Neural-network predictions for materials that may not exist.

## junction between LaGaO₃ and PbSn₀.₂₅Ti₀.₇₅O₃ on BiSc₀.₇₅In₀.₂₅O₃(001)
an ML model of a dielectric-dependent hybrid with spin–orbit coupling results
remark: this method failed a lab check
electron barrier from the first layer into the second: -1.92 eV

## junction between β-AlIn₀.₂₅Ga₀.₇₅O₃ and β-Al₀.₇₅In₀.₅Ga₀.₇₅O₃ on β-In₀.₅Ga₁.₅O₃(010)
an ML model of a dielectric-dependent hybrid with spin–orbit coupling results
remark: this method failed a lab check
electron barrier from the first layer into the second: -0.50 eV

## junction between β-Ga₂O₃ and β-Al₁.₅Ga₀.₅O₃ on β-Al₁.₅In₀.₅O₃(010)
an ML model of a dielectric-dependent hybrid with spin–orbit coupling results
remark: this method failed a lab check
electron barrier from the first layer into the second: 1.49 eV

## junction between β-Al₁.₅In₀.₂₅Ga₀.₂₅O₃ and β-Al₀.₅In₀.₅GaO₃ on β-Al₀.₅In₀.₂₅Ga₁.₂₅O₃(010)
an ML model of a dielectric-dependent hybrid with spin–orbit coupling results
remark: this method failed a lab check
electron barrier from the first layer into the second: -1.04 eV

## junction between β-Al₀.₇₅Ga₁.₂₅O₃ and β-Al₁.₅Ga₀.₅O₃ on β-Al₀.₅Ga₁.₅O₃(001)
an ML model of a dielectric-dependent hybrid with spin–orbit coupling results
remark: this method failed a lab check
electron barrier from the first layer into the second: 0.66 eV

## junction between PbHfO₃ and SrHfO₃ on SrZr₀.₅Hf₀.₅O₃(001)
an ML model of a dielectric-dependent hybrid with spin–orbit coupling results
remark: this method failed a lab check
electron barrier from the first layer into the second: 1.73 eV

## junction between β-Al₀.₂₅In₀.₅Ga₁.₂₅O₃ and β-AlIn₀.₅Ga₀.₅O₃ on β-Ga₂O₃(2̄01)
an ML model of a dielectric-dependent hybrid with spin–orbit coupling results
remark: this method failed a lab check
electron barrier from the first layer into the second: 0.33 eV

## junction between K₀.₅Ag₀.₅NbO₃ and YInO₃ on KTaO₃(001)
an ML model of a dielectric-dependent hybrid with spin–orbit coupling results
remark: this method failed a lab check
electron barrier from the first layer into the second: 1.88 eV

## Ba0.5Sr0.5TiO3/LaAl0.25Lu0.75O3 on SrSn0.5Ti0.5O3(001)
an ML model of a dielectric-dependent hybrid with spin–orbit coupling results
remark: this method failed a lab check
electron barrier from the first layer into the second: 3.33 eV

## junction between SrGeO₃ and La₀.₅Y₀.₅Sc₀.₅Lu₀.₅O₃ on KTaO₃(001)
an ML model of a dielectric-dependent hybrid with spin–orbit coupling results
remark: this method failed a lab check
electron barrier from the first layer into the second: 3.95 eV

## junction between K₀.₅Na₀.₅TaO₃ and CaSnO₃ on Ba₀.₅Pb₀.₅Hf₀.₇₅Ti₀.₂₅O₃(001)
an ML model of a dielectric-dependent hybrid with spin–orbit coupling results
remark: this method failed a lab check
electron barrier from the first layer into the second: 0.07 eV

## junction between YAl₀.₂₅Lu₀.₇₅O₃ and BiGa₀.₅Y₀.₅O₃ on SrTiO₃(001)
an ML model of a dielectric-dependent hybrid with spin–orbit coupling results
remark: this method failed a lab check
electron barrier from the first layer into the second: -2.31 eV

## junction between SrZr₀.₂₅Ge₀.₇₅O₃ and CaGeO₃ on SrTiO₃(001)
an ML model of a dielectric-dependent hybrid with spin–orbit coupling results
remark: this method failed a lab check
electron barrier from the first layer into the second: -1.05 eV

## CaZr0.5Ge0.5O3/NaSbO3 on PbSnO3(001)
an ML model of a dielectric-dependent hybrid with spin–orbit coupling results
remark: this method failed a lab check
electron barrier from the first layer into the second: -3.64 eV

## CaZrO3/KTaO3 on BaTiO3(001)
an ML model of a dielectric-dependent hybrid with spin–orbit coupling results
remark: this method failed a lab check
electron barrier from the first layer into the second: -2.16 eV

## SrZr0.25Ge0.75O3/La0.5Bi0.5ScO3 on SrSnO3(001)
an ML model of a dielectric-dependent hybrid with spin–orbit coupling results
remark: this method failed a lab check
electron barrier from the first layer into the second: 0.40 eV

## junction between β-AlGaO₃ and β-Al₀.₅In₀.₅GaO₃ on β-In₀.₂₅Ga₁.₇₅O₃(010)
an ML model of a dielectric-dependent hybrid with spin–orbit coupling results
remark: this method failed a lab check
electron barrier from the first layer into the second: -1.06 eV

## junction between SrHfO₃ and BaHf₀.₇₅Ti₀.₂₅O₃ on BaSn₀.₇₅Ge₀.₂₅O₃(001)
an ML model of a dielectric-dependent hybrid with spin–orbit coupling results
remark: this method failed a lab check
electron barrier from the first layer into the second: -1.64 eV

## junction between β-Al₁.₂₅In₀.₂₅Ga₀.₅O₃ and β-Al₀.₅In₀.₂₅Ga₁.₂₅O₃ on β-Al₀.₇₅Ga₁.₂₅O₃(001)
an ML model of a dielectric-dependent hybrid with spin–orbit coupling results
remark: this method failed a lab check
electron barrier from the first layer into the second: -0.49 eV

## junction between LaScO₃ and BaTiO₃ on PrScO₃(001)
an ML model of a dielectric-dependent hybrid with spin–orbit coupling results
remark: this method failed a lab check
electron barrier from the first layer into the second: -2.77 eV

## junction between β-Al₀.₅In₀.₂₅Ga₁.₂₅O₃ and β-Al₀.₅Ga₁.₅O₃ on β-Al₀.₅Ga₁.₅O₃(010)
an ML model of a dielectric-dependent hybrid with spin–orbit coupling results
remark: this method failed a lab check
electron barrier from the first layer into the second: 0.29 eV

## junction between β-Al₀.₇₅Ga₁.₂₅O₃ and β-Al₁.₅In₀.₂₅Ga₀.₂₅O₃ on β-Al₁.₅In₀.₅O₃(001)
an ML model of a dielectric-dependent hybrid with spin–orbit coupling results
remark: this method failed a lab check
electron barrier from the first layer into the second: 0.23 eV

## β-Al1.5In0.5O3/β-AlIn0.25Ga0.75O3 on β-Al0.25In0.25Ga1.5O3(−201)
an ML model of a dielectric-dependent hybrid with spin–orbit coupling results
remark: this method failed a lab check
electron barrier from the first layer into the second: -0.41 eV

## junction between SrHfO₃ and NaTa₀.₂₅Sb₀.₇₅O₃ on K₀.₅Ag₀.₅Nb₀.₇₅Sb₀.₂₅O₃(001)
an ML model of a dielectric-dependent hybrid with spin–orbit coupling results
remark: this method failed a lab check
electron barrier from the first layer into the second: -2.71 eV